Task: estimate the ML-r2SCAN+rVV10 with HSE06 band edges result for Pt(001) deposited on TiO₂(001) (brookite type).
Answer: electron Schottky barrier 1.12 eV